ML estimates for real and hypothetical materials (not simulated directly).

With ML-r2SCAN, we obtain for CsCdMoF₆ (Imma, orthorhombic) a G of 18.9 GPa.